Surrogate-model predictions

[estimated r2SCAN] HfO2, interstitial Al atoms [+1], monoclinic: migration barrier = 2.67 eV